1. ZnPO3F (P21), antisite F on the O sublattice, Δμ at the growth limit of lowest defect ΔHf: ML-r2SCAN with HSE06 band edges (remark: further charges may be stable) formation energy ΔEf with the Fermi level at the center of the bandgap 0.6 eV
2. amorphous Ta52As36Sc12 oxide: ML-r2SCAN (remark: a learned potential made the glass) formation energy per atom -2.7 eV atom⁻¹
3. CuGaP (P3): ML-HSE06 estimated bandgap 0.0 eV
4. Pd2As on 3C-SiC(001): ML-r2SCAN energy per unit interface area 0.9 J m⁻²
5. non-crystalline Al-Si-Y-B-O-N (cation ratio Al:Si:Y:B = 51:28:18:3, N/(N+O) = 0.35): ML-r2SCAN+rVV10 (remark: a learned potential made the glass) modulus of elasticity in tension 146 GPa
6. In0.5Ga0.5P0.4375Sb0.5625/InAs on In0.875Al0.125As(001): ML-HSE06 with spin–orbit coupling (remark: this method failed a lab check) CBO (InAs relative to In0.5Ga0.5P0.4375Sb0.5625) -0.6 eV
7. non-crystalline Ge0.5In0.22W0.16Si0.12Ox: ML-r2SCAN (remark: a learned potential made the glass) low-frequency dielectric constant 8
8. (10-11)-oriented BaScZn4 surface (P6/mmm): ML-RPBE RPBE-calculated oxygen adsorption energy ΔE_O* -1.7 eV
9. Hf2Sc2BiSn (I4mm): ML-r2SCAN+rVV10 estimated bandgap 0.0 eV
10. Sc3RuC4 on β-Ga2O3(100): ML-r2SCAN with HSE06 band edges (remark: this method failed a lab check) electron injection barrier 0.0 eV
11. CaLa3Fe12Bi2 (P-3m1): ML-HSE06 estimated bandgap 0.0 eV
12. P6/mmm MgB2(0001) on R-3m Bi2Se3(0001): ML-r2SCAN+rVV10 (remark: this method failed a lab check) interface separation energy 1.4 J m⁻²
13. non-crystalline Si0.4Al0.38Zn0.22Ox: ML-r2SCAN (remark: a learned potential made the glass) low-frequency dielectric constant 7.0
14. Nd2OTe2 (Ibam), 300 K: ML-r2SCAN+rVV10 lattice thermal conductivity κ_pure of isotopically pure material 2.5 W/m-K
15. Cu2Nb (P4/nmm): ML-PBEsol with spin–orbit coupling room-temperature resistivity 13 μΩ-cm
16. Ni2Ir (Immm): ML-PBEsol room-temperature resistivity 10 μΩ-cm
17. YAg on an AlN(10-10) substrate: ML-r2SCAN with HSE06 band edges (remark: this method failed a lab check) electron injection barrier 2.5 eV
18. Nb15Si5C3N2 (P3m1): ML-r2SCAN modulus of rigidity 120 GPa
19. (10-14)-oriented CoSc2O surface (R-3m): ML-r2SCAN work function Φ 3.0 eV
20. β-AlGa0.75In0.25O3/β-AlGaO3, coherently strained to (010)-oriented β-Al0.25Ga1.75O3: an ML model of a dielectric-dependent hybrid with spin–orbit coupling (remark: this method failed a lab check) VBO (β-AlIn0.25Ga0.75O3 relative to β-AlGaO3) -0.1 eV
21. Ca2Be(CN2)3 (Pc): ML-HSE06 estimated bandgap 4.8 eV
22. amorphous Si28Ge48Se24: ML-r2SCAN with HSE06's shift (remark: a learned potential made the glass; this method failed a lab check) estimated optical gap E_opt from Tauc extrapolation 0.8 eV
23. Hf3Nb2TaN6 (Cmcm): ML-r2SCAN modulus of rigidity 180 GPa
24. Ge/Al0.75Ga0.25As0.9375P0.0625, coherently strained to (110)-oriented Ge: ML-HSE06 with spin–orbit coupling (remark: this method failed a lab check) CBO (Al0.75Ga0.25As0.9375P0.0625 relative to Ge) 0.1 eV